- AlSb/Cd0.3125Mg0.6875S on InP(001): ML-HSE06 with spin–orbit coupling (remark: this method failed a lab check) conduction band offset (Cd₀.₃₁₂₅Mg₀.₆₈₇₅S relative to AlSb) -0.34 eV